Machine-learning estimates, not calculations

α-Al2O3 (R-3c), Si_Al-Ta_Al pair
functional: ML-HSE06
binding energy of the pair in charge state -1: 1.77 eV

h-BN (P63/mmc), Zr at a B site beside Zn at a B site
functional: ML-HSE06
binding energy of the neutral pair: 3.53 eV

alpha-quartz SiO2 (P3221), Al_Si-Ca_Si complex
functional: ML-HSE06
binding energy with the Fermi level at mid-gap: -1.1 eV

bulk 2H-MoS2, Ge on Mo's site next to interstitial Mn
functional: ML-HSE06
stabilization energy of the pair in Ge_Mo(-2) + Mn_i(+2) → Ge_Mo–Mn_i(0): 2.18 eV

diamond-cubic Ge (Fd-3m), Mg on Ge's site next to N on Ge's site
functional: surrogate HSE06
binding energy, neutral complex from neutral partners: 2.19 eV

zinc-blende GaAs, Li_Ga-Se_As complex
functional: ML-predicted HSE06
binding energy (positive if they attract) (between neutral defects): 2.12 eV

zinc-blende AlAs, Cl on As's site next to Zr on Al's site
functional: ML-predicted HSE06
neutral binding energy: 0.96 eV

HfZrO4 (Pc), vacancy on the hafnium site beside substitutional phosphorus on the oxygen sublattice, an ordered alloy
functional: ML-estimated HSE06
binding energy (positive if they attract) (P_O(-1) + v_Hf(-4) → P_O–v_Hf(-5)): 0.14 eV

zinc-blende InP (F-43m), Na_i interstitial paired with a sodium atom at an interstitial site
functional: ML-HSE06
stabilization energy of the pair in Na_i(+1) + Na_i(+1) → Na_i–Na_i(+2): -0.31 eV

4H-SiC, Cr on the Si sublattice immediately neighbouring P occupying one C site
functional: ML-estimated HSE06
binding energy (positive if they attract) (Cr_Si(-1) + P_C(+1) → Cr_Si–P_C(0)): 1.04 eV

silicon, Mn interstitial next to interstitial Ni
functional: ML-estimated HSE06
association energy for Mn_i(+1) + Ni_i(0) → Mn_i–Ni_i(+1): 0.32 eV

wurtzite ZnO, nearest-neighbour configuration of an extra Mn atom between lattice sites and Cu substituting for Zn
functional: ML-estimated HSE06
binding energy, neutral complex from neutral partners: 1.19 eV

monoclinic ZrO2, first-neighbour pair formed by the V_O defect and a single Na interstitial
functional: surrogate HSE06
E_B (neutral): 1.12 eV

rhombohedral LaAlO3, nearest-neighbour configuration of N substituting for O and Lu substituting for La
functional: surrogate HSE06
binding energy (attraction positive) for Lu_La(0) + N_O(+4) → Lu_La–N_O(+4): 0.35 eV

In0.5Ga0.5As, with In and Ga in alternate (001) planes (the real alloy is mostly random), F at a site normally held by As immediately neighbouring the Fe-on-Ga substitution
functional: surrogate HSE06
binding energy (positive if they attract) (F_As(+2) + Fe_Ga(-1) → F_As–Fe_Ga(+1)): 1.16 eV

zinc-blende ZnSe, nearest-neighbour pair of the Sr_Zn substitutional defect and one B atom in place of a host Zn atom
functional: estimated HSE06
binding energy associated with B_Zn(-1) + Sr_Zn(0) → B_Zn–Sr_Zn(-1): 0.37 eV

bixbyite In2O3 (Ia-3), C_O-Na_i pair
functional: estimated HSE06
binding energy (positive if they attract) (Fermi level at the conduction band's bottom): 0.07 eV

InGaZnO4 (P2/m), complex of Na replacing a Ga atom and a vacancy on the Ga site, an ordered alloy
functional: surrogate HSE06
binding energy (positive if they attract) (between neutral defects): 1.94 eV

monoclinic HfO2 (P21/c), Ag on Hf's site next to Ti on Hf's site
functional: ML-HSE06
E_B (neutral): 0.32 eV

tetragonal SrTiO3, substitutional Fe on the Ti sublattice beside Al at a Ti site
functional: estimated HSE06
neutral binding energy: 0.61 eV

hexagonal La2O3 (P-3m1), first-neighbour pair formed by Mg substituting for La and substitutional Hf on the La site
functional: ML-estimated HSE06
charge-neutral pair binding energy: 4.51 eV

wurtzite GaN, Mn substituting for Ga and Mn on the Ga sublattice on neighbouring sites
functional: ML-estimated HSE06
neutral complex dissociation energy: 0.56 eV

sinoite (Si2N2O), Cl_i interstitial beside a selenium atom occupying a nitrogen site
functional: surrogate HSE06
stabilization energy of the pair in Se_N(+1) + Cl_i(0) → Se_N–Cl_i(+1): 0.46 eV

rutile GeO2 (P42/mnm), extra Cl atom between lattice sites and Cr at an interstitial site side by side
functional: estimated HSE06
stabilization energy of the pair in Cl_i(+1) + Cr_i(+2) → Cl_i–Cr_i(+3): -0.01 eV

zinc-blende CdTe, W_Cd-Te_i complex
functional: ML-estimated HSE06
binding energy (positive if they attract) (W_Cd(+1) + Te_i(0) → W_Cd–Te_i(+1)): 0.62 eV

rock-salt MgO, potassium atom at an interstitial site beside a Ti_Mg substitution
functional: ML-HSE06
stabilization energy of the pair in Ti_Mg(+1) + K_i(+1) → Ti_Mg–K_i(+2): -0.3 eV

β-Ga2O3 (C2/m), tellurium atom occupying an oxygen site next to an extra, interstitial oxygen atom
functional: ML-predicted HSE06
binding energy (positive if they attract) (Te_O(+2) + O_i(0) → Te_O–O_i(+2)): 1.55 eV

bixbyite Sc2O3, Y on Sc's site next to interstitial H
functional: ML-estimated HSE06
binding energy (Fermi level at mid-gap): 0.05 eV

zinc-blende SiGe (F-43m), F interstitial and one N atom in place of a host Si atom on neighbouring sites, an ordered alloy
functional: ML-estimated HSE06
fixed-charge binding energy for N_Si(+1) + F_i(-1) → N_Si–F_i(0): 1 eV

cubic BAs (F-43m), S on As's site next to interstitial Li
functional: estimated HSE06
energy released by the reaction S_As(+1) + Li_i(+1) → S_As–Li_i(+2): -0.57 eV

zinc-blende GaP, 1NN complex of a vacant P site with an interstitial Ni atom
functional: surrogate HSE06
Fermi-level-dependent binding energy at the valence band's top: 0.18 eV

zinc-blende ZnS, C interstitial beside Cl at a S site
functional: ML-predicted HSE06
binding energy evaluated at the valence band's top: -1.01 eV